Surrogate-model predictions for real and hypothetical materials (not calculations).

When the Mo(110)/TaN-terminated ε-TaN-type TaN(0001) interface is calculated with ML-r²SCAN+rVV10 (remark: this method failed a lab check), the work of separation is 3.95 J/m².
We ran ML-r²SCAN+rVV10 with HSE06 band edges on Vac_Fr in FrZnBr3 (space group #194) (remark: further charges may be stable) and found that its transition level above valence band (0/-1) is 0.95 eV.
When amorphous Si55La45 oxynitride with 10% N is calculated with ML-hybrid DFT (HSE06) (remark: a learned potential made the glass), the estimated gap with tail states is 4.94 eV.
We ran ML-DFT (r2SCAN) on GaH3 (space group #58) and found that its shear modulus is 10.4 GPa.
When monolayer WS2 on Ir(110) is calculated with ML-r²SCAN+rVV10, the unrelaxed work of separation is 1.76 J/m².
When Mg on Al's site in CaAl2Si2O8 (space group P-1) is calculated with ML-hybrid DFT (HSE06) (remark: further charges may be stable), the transition level above valence band (0/-1) is 1.07 eV.
We ran ML-DFT (r2SCAN) on BaSi4P4 (space group #1) (at 300 K) and found that its isotopically pure lattice thermal conductivity is 4.2 W/(m K).
When a-SiO2/a-HfO2 (oxide layer: 50% Al + 50% Ge) is calculated with ML-DFT (r2SCAN) (remark: a learned potential made the glass; this method failed a lab check; the HfO2 is largely crystalline), the threshold shift is 0.121 V.